Estimates, from a fitted model

Columns: ML-estimated band gap E_g [electron volts]; ML-estimated static dielectric constant ε_s; ML-estimated enthalpy of formation from the elements [eV/atom]
RbBSe2: 2.75 6.6 -0.74
SrSe0.98Te0.02O4: 4.58 8.7 -1.93
Cd0.02Ca0.98O: 6.65 12.2 -3.25
ordered Sn0.5Ge0.5P (space group I-42d, no. 122): 0.66 22.2 -0.08
Cu1.6Mg1.25Sn0.98S0.06Se3.94 (space group I-4, no. 82): 1.21 10.9 -0.70
Li0.3Na0.7AsSe2: 1.70 17.0 -0.61
Ho2NiHg4S8: 1.72 17.7 -0.95
FeSb2S (space group Im-3, no. 204): 0.30 33.8 -0.30
ZrHg2Se3: 1.03 27.8 -0.80
SrPd(IO3)4 (space group P1): 1.91 8.4 -0.76
Sn0.1Ge0.9S (space group Pnma): 1.51 22.4 -0.36
RbGeAs: 0.84 12.1 -0.40
Pr3WO5.1Se0.9Cl3: 2.72 17.5 -2.90
Ca3Ga2N4: 2.90 18.3 -0.94
YbNaTe2: 1.47 13.6 -1.42
Cs2AgTb0.2Sb0.8Br6 (space group Fm-3m, no. 225): 2.25 12.1 -1.34
KTa3Os2O12: 1.43 37.4 -2.31
CeSrCoS4: 1.21 15.5 -1.78
RuMnO3: 0.83 18.7 -1.53
Ge0.95Sn0.05O2: 4.52 10.5 -1.94
Yb0.9Sm0.1Mn2Sb2: 0.32 17.5 -0.55
Na3Ag2BS4: 2.76 9.3 -0.78
K3Ga3Sn7S20: 2.61 11.2 -0.81
Co2GaO4F: 2.18 10.5 -1.78